Surrogate-model predictions

TiAl(101) on CaSnO3(001) (orthorhombic perovskite structure) by ML-predicted r2SCAN+rVV10 (remark: this method failed a lab check: a work of adhesion's change between two substrates) => work of separation 3.47 J/m²
Hf(0001) [P6$_3$/mmc]/LaMg(110) [Pm$\bar{3}$m] interface by ML-predicted r2SCAN+rVV10 => work of separation 2.48 J/m²
Pm-3m YZn(110) on P-3m1 Nd2O3(01-11) by ML-predicted r2SCAN+rVV10 (remark: this method failed a lab check: work of separation) => work of separation 1.47 J/m²
Pm-3m LaPd3(100) on Fd-3m ZrMo2(100) by ML-predicted r2SCAN+rVV10 => work of separation 4.38 J/m²
Fm-3m Xe(100) on P-3m1 ZrS2(0001) by ML-predicted r2SCAN+rVV10 => work of separation 0.14 J/m²
FePt(100) [P4/mmm]/Al(111) [Fm$\bar{3}$m] interface by ML-predicted r2SCAN+rVV10 => work of separation 4.46 J/m²
Pm-3n W(100) on P42/nmc HgI2(001) by ML-predicted r2SCAN+rVV10 (remark: this method failed a lab check: work of separation) => work of separation 1.57 J/m²
Fm-3m LuS(100) on Fm-3m Co2FeSi(100) by ML-predicted r2SCAN+rVV10 => work of separation 3 J/m²
Pt$_2$Te$_3$(0001) [R$\bar{3}$m]/Ti$_5$Si$_4$(100) [P4$_1$2$_1$2] interface by ML-predicted r2SCAN+rVV10 => work of separation 1.73 J/m²
Hf$_3$Al$_3$C$_5$(0001) [P6$_3$/mmc]/TaO$_2$(100) [P4$_2$/mnm] interface by ML-predicted r2SCAN+rVV10 => work of separation 2.67 J/m²
NiGe(001) [Pnma]/Ti$_2$GaN(0001) [P6$_3$/mmc] interface by ML-predicted r2SCAN+rVV10 => work of separation 3.98 J/m²
Tl(0001) coating on Ca-terminated CaSnO$_3$(010) by ML-predicted r2SCAN+rVV10 (remark: this method failed a lab check: a work of adhesion's change between two substrates) => work of separation 0.57 J/m²